# Machine-learning estimates for known or invented materials (not calculations)

formula & space group & functional & lowest plasma frequency [eV] \\
\hline
Rh3Pt5Fe17Sc6 & No. 166 & ML-r2SCAN & 2.70 \\
Cu2In15Zn6As5 & No. 139 & ML-r2SCAN & 2.97 \\
Fe6Mo5Ga & Immm & ML-r2SCAN & 2.33 \\
Sn21In3ScTe28 & No. 63 & ML-r2SCAN+rVV10 & 0.97 \\
BiFe2CdMg2Ca12 & No. 189 & ML-r2SCAN & 1.43 \\
VPd5Ni2 & No. 139 & ML-r2SCAN & 3.12 \\
Y2V13RhW3Au & R-3m & ML-r2SCAN & 2.24 \\
Bi3In4Ge & No. 123 & ML-r2SCAN & 5.88 \\
Au2In2Ge3 & No. 12 & ML-r2SCAN & 5.04 \\
GaAgBa2 & No. 160 & ML-r2SCAN+rVV10 & 1.61 \\
GaPt4Fe3 & No. 47 & ML-r2SCAN & 4.32 \\
GaPt9Y2 & No. 123 & ML-r2SCAN & 3.22 \\
MgAuTa2 & No. 11 & ML-r2SCAN & 3.31 \\
MgCaRu & Cmce & ML-r2SCAN+rVV10 & 2.16 \\
CuFe3Zn14 & No. 7 & ML-r2SCAN & 2.86 \\
Sn2In2Ba & No. 139 & ML-r2SCAN & 2.07 \\
Zn2LaAgCu & No. 63 & ML-r2SCAN & 3.56 \\
Hf2TiPt4P4 & I4/mmm & ML-r2SCAN & 1.90 \\
In3RhFe12 & No. 47 & ML-r2SCAN & 4.25 \\
GaSr2GeN & No. 11 & ML-r2SCAN+rVV10 & 0.21 \\
Ir2Cd5Ho6Y4La & No. 156 & ML-r2SCAN & 1.54 \\
La2Ni4ZnP3 & P-4m2 & ML-r2SCAN & 2.72 \\
CaIrCuTa & R3 & ML-r2SCAN & 2.23 \\
Ru2TbSi2 & No. 139 & ML-r2SCAN & 4.14 \\
AgSc & No. 63 & ML-r2SCAN & 3.11 \\
Hf8Cu6Ni2BIr16S3 & No. 166 & ML-r2SCAN & 1.43 \\
Rh2ScSi & No. 1 & ML-r2SCAN & 1.21 \\
Pd12In8Cr3Ca & No. 62 & ML-r2SCAN & 2.43 \\
Sn4As3Ti & P4/mmm & ML-r2SCAN & 3.62 \\
InMg3Hf4 & No. 123 & ML-r2SCAN & 2.51 \\
Zn2CoSi3Sn7Mo4 & No. 31 & ML-r2SCAN & 1.32 \\
ZrHf2C3 & No. 164 & ML-r2SCAN & 3.50 \\